Surrogate-model predictions

{"compound": "monoclinic HfO2", "system": "pair made of lithium substituting for hafnium and copper substituting for hafnium", "method": "ML-HSE06 hybrid DFT", "remark": "shallow levels aren't counted", "(0/-) CTL above the VBM [eV]": 0.95}
{"compound": "BN", "space_group": "#216", "system": "pair made of silicon substituting for boron and molybdenum substituting for boron", "method": "ML-estimated HSE06 hybrid DFT", "remark": "shallow levels aren't counted", "(-/2-) CTL above the VBM [eV]": 5.7}
{"compound": "ordered Hf0.5Zr0.5O2", "space_group": "#7", "system": "pair made of manganese at an interstitial site and gallium substituting for zirconium, an ordered alloy", "method": "surrogate HSE06 hybrid DFT", "remark": "shallow levels aren't counted", "(0/-) CTL above the VBM [eV]": 3.91}
{"compound": "theta-Al2O3", "system": "pair made of hydrogen at an interstitial site and niobium substituting for aluminum", "method": "ML-HSE06 hybrid DFT", "remark": "shallow levels aren't counted", "(3+/+) CTL above the VBM [eV]": 2.61}
{"compound": "rhombohedral perovskite LaAlO3", "system": "pair made of chromium at an interstitial site and silicon substituting for aluminum", "method": "surrogate HSE06 hybrid DFT", "remark": "shallow levels aren't counted", "(4+/3+) CTL above the VBM [eV]": 1.67}
{"compound": "β-Ga2O3", "system": "pair made of tellurium substituting for oxygen and aluminum substituting for gallium", "method": "ML-predicted HSE06 hybrid DFT", "remark": "shallow levels aren't counted", "(4+/2+) CTL above the VBM [eV]": 0.91}
{"compound": "rutile SnO2", "space_group": "P42/mnm", "system": "Hf on Sn's site next to Li on Sn's site", "method": "estimated HSE06 hybrid DFT", "remark": "shallow levels aren't counted", "(-/2-) CTL above the VBM [eV]": 1.47}
{"compound": "4H-SiC", "system": "pair made of oxygen at an interstitial site and sodium at an interstitial site", "method": "ML-HSE06 hybrid DFT", "remark": "shallow levels aren't counted", "(+/-) CTL above the VBM [eV]": 2.14}
{"compound": "zinc-blende GaAs", "space_group": "#216", "system": "pair made of an arsenic vacancy defect and aluminum substituting for gallium", "method": "estimated HSE06 hybrid DFT", "remark": "shallow levels aren't counted", "(+/-) CTL above the VBM [eV]": 0.83}
{"compound": "2H-MoS2", "space_group": "P63/mmc", "system": "N on S's site next to a vacancy of Mo", "method": "surrogate HSE06 hybrid DFT", "remark": "shallow levels aren't counted", "(0/-) CTL above the VBM [eV]": 0.16}
{"compound": "zinc-blende CdTe", "system": "pair made of zirconium substituting for cadmium and molybdenum substituting for cadmium", "method": "surrogate HSE06 hybrid DFT", "remark": "shallow levels aren't counted", "(3+/2+) CTL above the VBM [eV]": 0.19}
{"compound": "hexagonal La2O3", "space_group": "#164", "system": "pair made of strontium substituting for lanthanum and manganese substituting for lanthanum", "method": "surrogate HSE06 hybrid DFT", "remark": "shallow levels aren't counted", "(0/-) CTL above the VBM [eV]": 1.74}
{"compound": "m-ZrO2", "system": "pair made of sulfur substituting for oxygen and calcium substituting for zirconium", "method": "estimated HSE06 hybrid DFT", "remark": "shallow levels aren't counted", "(2+/0) CTL above the VBM [eV]": 1.89}
{"compound": "bixbyite In2O3", "space_group": "#206", "system": "pair made of zinc substituting for indium and yttrium substituting for indium", "method": "surrogate HSE06 hybrid DFT", "remark": "shallow levels aren't counted", "(0/-) CTL above the VBM [eV]": 0.89}
{"compound": "bixbyite Sc2O3", "system": "pair made of zinc substituting for scandium and gallium substituting for scandium", "method": "ML-estimated HSE06 hybrid DFT", "remark": "shallow levels aren't counted", "(0/-) CTL above the VBM [eV]": 1.14}
{"compound": "zinc-blende SiGe", "space_group": "F-43m", "system": "C on Si's site next to N on Si's site, an ordered alloy", "method": "ML-HSE06 hybrid DFT", "remark": "shallow levels aren't counted", "(0/-) CTL above the VBM [eV]": 0.73}
{"compound": "α-GaN", "system": "pair made of lanthanum substituting for gallium and barium substituting for gallium", "method": "estimated HSE06 hybrid DFT", "remark": "shallow levels aren't counted", "(0/-) CTL above the VBM [eV]": 1.11}
{"compound": "InGaZnO4", "space_group": "#10", "system": "pair made of tungsten substituting for indium and gallium on the zinc site, an ordered alloy", "method": "ML-HSE06 hybrid DFT", "remark": "shallow levels aren't counted", "(3+/2+) CTL above the VBM [eV]": 2.31}
{"compound": "wurtzite ZnO", "system": "pair made of fluorine at an interstitial site and yttrium substituting for zinc", "method": "surrogate HSE06 hybrid DFT", "remark": "shallow levels aren't counted", "(+/0) CTL above the VBM [eV]": 0.12}
{"compound": "cubic Y2O3", "space_group": "#206", "system": "pair made of strontium substituting for yttrium and aluminum substituting for yttrium", "method": "ML-predicted HSE06 hybrid DFT", "remark": "shallow levels aren't counted", "(+/0) CTL above the VBM [eV]": 1.03}
{"compound": "rutile (TiO2)", "system": "pair made of beryllium at an interstitial site and copper substituting for titanium", "method": "ML-estimated HSE06 hybrid DFT", "remark": "shallow levels aren't counted", "(+/0) CTL above the VBM [eV]": 1.08}
{"compound": "alpha-quartz SiO2", "space_group": "P3221", "system": "P on Si's site next to Sc on Si's site", "method": "surrogate HSE06 hybrid DFT", "remark": "shallow levels aren't counted", "(+/0) CTL above the VBM [eV]": 0.57}
{"compound": "diamond cubic Si", "space_group": "#227", "system": "silver–vacancy pair", "method": "estimated HSE06 hybrid DFT", "remark": "shallow levels aren't counted", "(-/2-) CTL above the VBM [eV]": 1.1}
{"compound": "cubic diamond (C)", "system": "pair made of fluorine at an interstitial site and a magnesium substitutional", "method": "ML-estimated HSE06 hybrid DFT", "remark": "shallow levels aren't counted", "(2-/3-) CTL above the VBM [eV]": 4.91}